A fitted model's guesses (not first-principles results):

Calculations on As on Si's site in NaLi3SiO4 in I41/a (in the growth that favours it most) with ML-r2SCAN with HSE06 band edges (remark: further charges may be stable) yield a formation energy (EF = Eg/2) of 0.58 eV.
With ML-r2SCAN with HSE06 band edges, we obtain for O on Zr's site in BaZr6O13 in P-1 (in the growth that favours it most) (remark: further charges may be stable) a formation energy (EF = Eg/2) of 3.96 eV.